Crystal	Symmetry	System	Method	E_f (unrelaxed) [eV]
Pb(NH3)2Br2	C2/m	neutral Pb vacancy, Pb-rich	ML-r2SCAN+rVV10	5.7
Sr2YZn	P4/mmm	neutral Sr vacancy, Sr-rich	ML-r2SCAN meta-GGA	1.75
AgCuSn2O4	I-42m	neutral O vacancy, O-rich	ML-r2SCAN meta-GGA	3.47
AgMn2Ca2	C2/c, #15	neutral Ca vacancy (V_{Ca}), Ca-rich regime	ML-r2SCAN meta-GGA	2.07
Pd2CaZn	P4/mmm	neutral Ca vacancy, Ca-rich	ML-r2SCAN meta-GGA	2.61
Cu3P2O8	P-1, #2	neutral O vacancy (V_{O}), O-rich regime	ML-r2SCAN meta-GGA	4.20
Ti2PtSe4	C2/m, #12	neutral Ti vacancy (V_{Ti}), Ti-rich regime	ML-r2SCAN meta-GGA	3.43
PtTe	C2, #5	neutral Pt vacancy (V_{Pt}), Pt-rich regime	ML-r2SCAN meta-GGA	1.35
In5SeS5	C2/m, #12	neutral S vacancy (V_{S}), S-rich regime	ML-r2SCAN meta-GGA	2.37
Fe15Cu2Ca2	R-3m, #166	neutral Ca vacancy (V_{Ca}), Ca-rich regime	ML-r2SCAN meta-GGA	2.99
Zr5TaN6	C2/m	neutral N vacancy, N-rich	ML-r2SCAN meta-GGA	3.02
WMo3Lu2La6O24	Pmn2_1, #31	neutral Lu vacancy (V_{Lu}), Lu-rich regime	ML-r2SCAN meta-GGA	15.5
TiZr5N2	P-6m2, #187	neutral N vacancy (V_{N}), N-rich regime	ML-r2SCAN meta-GGA	4.66
In4GeSb2Te	I-42m, #121	neutral Ge vacancy (V_{Ge}), Ge-rich regime	ML-r2SCAN+rVV10	2.50
Pd3O8	R-3, #148	neutral Pd vacancy (V_{Pd}), Pd-rich regime	ML-r2SCAN+U	4.81
Sn3Ba	P6_3/mmc, #194	neutral Sn vacancy (V_{Sn}), Sn-rich regime	ML-r2SCAN meta-GGA	0.71
Sn2Ir4Sr	I4/mcm, #140	neutral Sn vacancy (V_{Sn}), Sn-rich regime	ML-r2SCAN meta-GGA	3.84
Pt3Te2	C2/m, #12	neutral Te vacancy (V_{Te}), Te-rich regime	ML-r2SCAN meta-GGA	2.39
Nb2Sr3O8	R-3m, #166	neutral Nb vacancy (V_{Nb}), Nb-rich regime	ML-r2SCAN meta-GGA	18.9
TlBS2	R-3m, #166	neutral S vacancy (V_{S}), S-rich regime	ML-r2SCAN meta-GGA	3.45
Zn4P6SeN12	I-43m	neutral N vacancy, N-rich	ML-r2SCAN meta-GGA	4.42
NiCaGe	Pnma, #62	neutral Ge vacancy (V_{Ge}), Ge-rich regime	ML-r2SCAN meta-GGA	2.93
Cu2P2O7	C2/c, #15	neutral O vacancy (V_{O}), O-rich regime	ML-r2SCAN meta-GGA	4.54
AgFe36Tl7Te22S	Amm2, #38	neutral Te vacancy (V_{Te}), Te-rich regime	ML-r2SCAN+rVV10	2.78
CaCuPt2O6	Cmmm	neutral Pt vacancy, Pt-rich	ML-r2SCAN meta-GGA	6.4
PrScSi	I4/mmm	neutral Pr vacancy, Pr-rich	ML-r2SCAN meta-GGA	3.92
PuCuF6	R-3, #148	neutral Pu vacancy (V_{Pu}), Pu-rich regime	ML-r2SCAN meta-GGA	17.1
PON	P21/c	neutral O vacancy, O-rich	ML-r2SCAN meta-GGA	4.45
NiMnTaO7	Pna2_1, #33	neutral O vacancy (V_{O}), O-rich regime	ML-r2SCAN meta-GGA	2.49
IrSi	P2_12_12, #18	neutral Ir vacancy (V_{Ir}), Ir-rich regime	ML-r2SCAN meta-GGA	2.20
Nb2TiZrN4	R3m, #160	neutral Ti vacancy (V_{Ti}), Ti-rich regime	ML-r2SCAN meta-GGA	3.31
Nb3Mg2Bi3O14	R-3m, #166	neutral Bi vacancy (V_{Bi}), Bi-rich regime	ML-r2SCAN meta-GGA	8.2